- ZnSe [P63mc, #186], hydrogen interstitial (H_{i}), at the chemical potential limit most favorable to the defect: ML-r²SCAN with HSE06 band edges (remark: further charges may be stable) formation energy with the Fermi level at midgap 2.2 eV
- AgZr2(PO4)3 [R-3c, #167]: ML-DFT (r2SCAN) electron effective mass m* 5 mₑ
- ordered Mg0.875Zn0.125Te [F-43m, #216], tellurium-on-magnesium antisite defect (Te_{Mg}): ML-r²SCAN+rVV10 with HSE06 band edges (remark: further charges may be stable) (+/0) CTL above the VBM 0.8 eV
- SrBe2O3 [R3m, #160]: ML-hybrid DFT (HSE06) formation energy from the elements -2.8 eV atom⁻¹
- PdCu3 on AlSb(110): ML-DFT (r2SCAN) specific interface energy γ_i 0.2 J m⁻²
- SrNpO3 [Pm-3m, #221]: ML-DFT (r2SCAN) electron effective mass m* 1.5 mₑ
- Co(0001)–TiN(001) (rock salt structure) interface: ML-r²SCAN+rVV10 (remark: this method failed a lab check) ideal work of separation (W_sep) 2.5 J m⁻²
- K2ZrGe2O7 [C2/c, #15]: ML-DFT (r2SCAN) (remark: without LO-TO splitting) maximum zone-center phonon frequency (no LO-TO splitting) 909 1/cm
- Zr2Pd3Al2 [Cmcm], (112) surface: ML-DFT (r2SCAN) workfunction 4.2 eV
- LiIr4Al3Ge(001) slab [P4/nmm, #129]: ML-r²SCAN+rVV10 γ_surf 0.7 J m⁻²
- InAs(110) with a W5Si3 overlayer: ML-DFT (r2SCAN) specific interface energy γ_i 1.6 J m⁻²
- ScHf2N [Cmcm, #63]: ML-DFT (r2SCAN) estimated bandgap 0.0 eV